# Neural-network predictions for materials that may not exist

Task: estimate the ML model of a dielectric-dependent hybrid + spin-orbit coupling result for the Ba₀.₅Sr₀.₅HfO₃/SrZr₀.₇₅Ti₀.₂₅O₃ interface grown on SrTiO₃(001) (remark: this method failed a lab check).
Answer: ΔEv (Ba₀.₅Sr₀.₅HfO₃ relative to SrZr₀.₇₅Ti₀.₂₅O₃) -0.05 eV

Q: What does an ML model of a dielectric-dependent hybrid + spin-orbit coupling give for the β-Al₁.₅Ga₀.₅O₃/β-Al₀.₇₅Ga₁.₂₅O₃ interface grown on β-Ga₂O₃(2̄01) (remark: this method failed a lab check)?
A: The ΔEv (β-Al₁.₅Ga₀.₅O₃ relative to β-Al₀.₇₅Ga₁.₂₅O₃) is -0.25 eV.

Q: What does an ML model of a dielectric-dependent hybrid + spin-orbit coupling give for the PbTiO₃/KNbO₃ interface grown on Ba₀.₅Sr₀.₅Sn₀.₂₅Ge₀.₇₅O₃(001) (remark: this method failed a lab check)?
A: The ΔEv (PbTiO₃ relative to KNbO₃) is 1.13 eV.

Task: estimate the ML model of a dielectric-dependent hybrid + spin-orbit coupling result for the LaScO₃/SrSnO₃ interface grown on AgTaO₃(001) (remark: this method failed a lab check).
Answer: ΔEv (LaScO₃ relative to SrSnO₃) 0.82 eV